Surrogate-model predictions

* I4mm Pb2ZrTiO6(110) [perovskite (100)] on Pm-3m CsAu(110): ML-r2SCAN+rVV10 work of interfacial separation 0.76 J/m²
* tetragonal Ta5Si3(101)/bcc Nb(110): ML-r2SCAN+rVV10 work of interfacial separation 4.33 J/m²
* cubic LaH2(111)/CsCl-type LiTl(110): ML-r2SCAN+rVV10 work of interfacial separation 1.1 J/m²
* C15 MgCu2(111)/hexagonal NbSe2(0001): ML-r2SCAN+rVV10 work of interfacial separation 1.57 J/m²
* Im-3m Cs(110) on P42/mnm IrO2(100): ML-r2SCAN+rVV10 work of interfacial separation 1.93 J/m²
* tetragonal TiAlN2(001) [rock salt (100)]/rhombohedral Sb(0001): ML-r2SCAN+rVV10 work of interfacial separation 0.94 J/m²
* Cmce CoGe2(111) on P63/mmc Ru(10-11): ML-r2SCAN+rVV10 work of interfacial separation 3.85 J/m²
* rhombohedral Al2O3(0001)/γ-AgI(111)A: ML-r2SCAN+rVV10 work of interfacial separation 0.72 J/m²
* Fm-3m Pt(111) on Fm-3m KF(100): ML-r2SCAN+rVV10 (remark: this method failed a lab check: work of separation) work of interfacial separation 0.45 J/m²
* NiAl(110)/C-terminated Ti3AlC(001) interface: ML-r2SCAN+rVV10 (remark: this method has passed no lab check, and failed one on pairs that react) work of separation (WoS) 2.88 J/m²
* Pb(001)/rutile-structured TiO2(110) interface: ML-r2SCAN+rVV10 (remark: this method failed a lab check: a work of adhesion's change between two substrates) work of separation (WoS) 0.71 J/m²
* Im-3m W(110) on P63mc GaN(11-20): ML-r2SCAN+rVV10 (remark: this method failed a lab check: work of separation) work of interfacial separation 3.04 J/m²
* Pbam Y4C5(010) on I-42d SiO2(110): ML-r2SCAN+rVV10 (remark: this method failed a lab check: work of separation) work of interfacial separation 2.23 J/m²
* cubic LaRu2(111)/MAX-phase Ti2GaN(0001): ML-r2SCAN+rVV10 work of interfacial separation 3.06 J/m²
* cubic YSb(100)/β′-NbRu(101): ML-r2SCAN+rVV10 work of interfacial separation 2.37 J/m²
* tetragonal MoSi2(101)/tetragonal Co2B(101): ML-r2SCAN+rVV10 work of interfacial separation 4.05 J/m²
* cubic YbHg(110)/rhombohedral Sr2NI(10-14): ML-r2SCAN+rVV10 (remark: this method failed a lab check: work of separation) work of interfacial separation 0.96 J/m²
* tetragonal Ta2Ni(101)/hexagonal TaB2(10-12): ML-r2SCAN+rVV10 work of interfacial separation 4.84 J/m²
* trigonal Ta2C(10-10)/tetragonal Nb5Ge3(110): ML-r2SCAN+rVV10 work of interfacial separation 6.37 J/m²
* orthorhombic PdGe(011)/perovskite Ti3AlC(100): ML-r2SCAN+rVV10 work of interfacial separation 2.62 J/m²
* fcc Au(100)/cubic Fe(100): ML-r2SCAN+rVV10 work of interfacial separation 4 J/m²
* cubic CeO2(111)/hexagonal SrAgP(0001): ML-r2SCAN+rVV10 work of interfacial separation 0.98 J/m²
* TiSi2(010) [Cmcm]/C15 ScNi2(100): ML-r2SCAN+rVV10 work of interfacial separation 4.45 J/m²
* cubic HfO2(111)/6H SiC(0001)A: ML-r2SCAN+rVV10 work of interfacial separation 1.9 J/m²
* B2 TiTc(111)/CsCl-type ThTe(110): ML-r2SCAN+rVV10 work of interfacial separation 3.2 J/m²
* Au(111)/Mo-terminated Mo3Si(110) interface: ML-r2SCAN+rVV10 (remark: this method has passed no lab check, and failed one on pairs that react) work of separation (WoS) 3.38 J/m²
* tetragonal Fe2B(001)/cubic NiAl(110): ML-r2SCAN+rVV10 work of interfacial separation 3.91 J/m²
* F-43m TiNiSn(110) on C2/m Al2O3(100): ML-r2SCAN+rVV10 work of interfacial separation 0.76 J/m²
* L12 VIr3(110)/Ruddlesden-Popper Ca3Ti2O7(100): ML-r2SCAN+rVV10 (remark: this method failed a lab check: work of separation) work of interfacial separation 1.69 J/m²
* cubic LaH2(111)/hexagonal Tm(10-10): ML-r2SCAN+rVV10 work of interfacial separation 1.67 J/m²
* hcp Er(0001)/cubic LaPd3(111): ML-r2SCAN+rVV10 work of interfacial separation 2.98 J/m²
* bcc W(110)/rhombohedral Fe2O3(01-12): ML-r2SCAN+rVV10 (remark: this method failed a lab check: work of separation) work of interfacial separation 2.59 J/m²